These calculated values have been blurred a little, so none is exact

4H-CSi, vanadium on the Si site next to Al on the Si site / approximate HSE06 / acceptor ionization energy (0/1-): 1.84 eV
alpha-Al2O3 [R-3c], C on O's site / approximate HSE06 (remark: C_O(+4) may not be converged) / (4+/3+) CTL above the VBM: 1.54 eV
GaN, Mg on the Ga site next to Cd on the Ga site (Mg_Ga–Cd_Ga) / approximate HSE06 / acceptor ionization energy (0/1-): 0.75 eV
monoclinic HfO2 [P21/c], N on O's site next to interstitial F / approximate HSE06 (remark: N_O–F_i(+3) can rearrange into a lower defect; the host may rearrange around N_O–F_i(+3); N_O–F_i(+2) can rearrange into a lower defect; the host may rearrange around N_O–F_i(+2); N_O–F_i can rearrange into a lower defect) / (3+/2+) CTL above the VBM: 1.12 eV
AlN, Ti on the Al site (Ti_Al) / approximate HSE06 / acceptor ionization energy (0/1-): 5.21 eV
α-quartz GeO2, Y on the Ge site next to P on the Ge site (Y_Ge–P_Ge) / approximate HSE06 / (1+/0) CTL above the VBM: 1.34 eV
β-Ga2O3 [C2/m], Ti on Ga's site / approximate HSE06 / (1+/0) CTL above the VBM: 3.62 eV
monoclinic GaInO4Zn [P2/m, no. 10], H in an interstitial position next to an In vacancy (H_i–V_In), ordered arrangement of the alloy atoms / approximate HSE06 (remark: v_In–H_i(+2) can rearrange into a lower defect; the host may rearrange around v_In–H_i(+2); the host may rearrange around v_In–H_i(+1)) / (2+/1+) CTL above the VBM: 0.04 eV